Calculated results with some random noise added

m-ZrO2, Sr on the Zr site beside Cl substituting for O; approximate HSE06 (remark: the host may rearrange around Cl_O(+3); the host may rearrange around Sr_Zr(0)); binding energy of the complex formed via Cl_O(+3) + Sr_Zr(0) + h⁺ → Cl_O–Sr_Zr(+4) 0.85 eV
wurtzite AlN [P63mc], complex of a vacant N site and the B_Al substitutional defect at nearest-neighbour separation; approximate HSE06 (remark: B_Al–v_N can rearrange into a lower defect); binding energy for all-neutral constituents 0.41 eV
Si, Sb interstitial in charge state +1, diamond-cubic; approximate r2SCAN (remark: In r2SCAN a form with the displaced host atom further from the guest, or the host further rearranged, lies up to 0.3 eV below the lowest compact form); hopping barrier for long-range diffusion (in all three dimensions) 0.8 eV
wurtzite GaN [P63mc], carbon substituting for gallium paired with substitutional carbon on the gallium sublattice; approximate HSE06; transition level below conduction band (-1/-2) -0.08 eV
4H-SiC, V_C-V_C complex; approximate HSE06; ε(-1/-2) above the valence band maximum 2.33 eV
beta-Ga2O3 [C2/m], complex of substitutional lithium on the gallium sublattice and a lithium atom at an interstitial site; approximate HSE06 (remark: the host may rearrange around Li_Ga–Li_i(+2)); transition level above valence band (+2/+1) 1.11 eV
θ-Al2O3 [C2/m], interstitial H next to interstitial H; approximate HSE06; energy of the +2/0 transition below the conduction band bottom 2.92 eV
germanium, P_Ge-O_i complex; approximate HSE06; binding energy with the Fermi level at mid-gap 0.49 eV